Properties predicted by machine learning for real and hypothetical materials

Calculations on orthorhombic MgPdGa2 (Cmcm) with ML-r2SCAN yield a Debye temperature of 275 K.
With ML-r²SCAN+rVV10, we obtain for orthorhombic dilanthanum tritelluride (Immm) a Debye temperature of 157 K.
With ML-r2SCAN, we obtain for orthorhombic Mg2NbN3 (Cmc21) a Debye temperature of 521 K.
Calculations on Tb2B5 (C2/c) with ML-r2SCAN yield a Debye temperature of 505 K.